{"compound": "orthorhombic CsCuHfS3", "space_group": "Cmcm, no. 63", "system": "(1 0 1) surface plane", "method": "ML-RPBE", "adsorption energy of O by RPBE [eV]": 1.14}
{"compound": "orthorhombic ZnSnO3", "space_group": "Pnma, no. 62", "system": "(1 0 0) surface plane", "method": "an ML model of the study of adsorption in HSE06+D4 (starting from r2SCAN's structures)", "adsorption energy of F by HSE06+D4 [eV]": 0.99}
{"compound": "rhombohedral Gd2Co3Zn14", "space_group": "R-3m, no. 166", "system": "(01-15) surface plane", "method": "ML-RPBE", "adsorption energy of CO by RPBE [eV]": -1.55}
{"compound": "monoclinic Tb2GeSe4", "space_group": "P2/m, no. 10", "system": "(1 0 1) surface plane", "method": "an ML model of the study of adsorption in HSE06 (starting from r2SCAN+rVV10's structures)", "adsorption energy of O by HSE06 [eV]": 0.95}
{"compound": "orthorhombic Fe13Cu2Bi4", "space_group": "Cmmm, no. 65", "system": "(0 1 0) surface plane", "method": "ML-RPBE", "adsorption energy of O by RPBE [eV]": 1.26}
{"compound": "orthorhombic NaGe3AsP2", "space_group": "Pmc21, no. 26", "system": "(1 1 0) surface plane", "method": "ML-RPBE", "adsorption energy of H by RPBE [eV]": 0.07}
{"compound": "hexagonal Zr3Mo2Ge3", "space_group": "P63/mcm, no. 193", "system": "(0001) surface plane", "method": "an ML model of the study of adsorption in HSE06+D4 (starting from r2SCAN's structures)", "adsorption energy of H by HSE06+D4 [eV]": -1.54}
{"compound": "cubic Nb5Ru3", "space_group": "Im-3m, no. 229", "system": "(2 1 1) surface plane", "method": "ML-BEEF-vdW, on RPBE's structures", "adsorption energy of O by BEEF-vdW [eV]": -2.36}
{"compound": "Zn2CoGaO5", "space_group": "P63/mmc", "system": "(11-20) surface", "method": "an ML model of the study of adsorption in HSE06 (starting from r2SCAN's structures)", "adsorption energy of H by HSE06 [eV]": -1.04}
{"compound": "cubic Zn4Rh6PtAs6", "space_group": "Im-3m, no. 229", "system": "(1 1 1) surface plane", "method": "ML-RPBE", "adsorption energy of COOH by RPBE [eV]": -0.49}
{"compound": "monoclinic KBC2O6", "space_group": "C2, no. 5", "system": "(1 0 0) surface plane", "method": "an ML model of the study of adsorption in HSE06 (starting from r2SCAN's structures)", "adsorption energy of CO by HSE06 [eV]": -0.13}
{"compound": "Pd4InSn", "space_group": "Pmc21", "system": "(102) surface", "method": "an ML model of the study of adsorption in HSE06 (starting from r2SCAN's structures)", "adsorption energy of CO by HSE06 [eV]": -1.48}
{"compound": "orthorhombic Sr2ZnAs2", "space_group": "Ibam, no. 72", "system": "(0 1 0) surface plane", "method": "ML-RPBE", "adsorption energy of C by RPBE [eV]": 4.32}
{"compound": "hexagonal YMgGe", "space_group": "P-62m, no. 189", "system": "(21-30) surface plane", "method": "ML-r2SCAN meta-GGA", "adsorption energy of F by r2SCAN [eV]": -3.36}
{"compound": "orthorhombic Cr2C", "space_group": "Pbcn, no. 60", "system": "(1 1 1) surface plane", "method": "an ML model of the study of adsorption in HSE06+D4 (starting from r2SCAN's structures)", "adsorption energy of CO by HSE06+D4 [eV]": -2.52}
{"compound": "tetragonal ordered In2.5Al0.5O2", "space_group": "P-4m2, no. 115", "system": "(1 1 2) surface plane", "method": "an ML model of the study of adsorption in HSE06+D4 (starting from r2SCAN's structures)", "adsorption energy of H by HSE06+D4 [eV]": -0.51}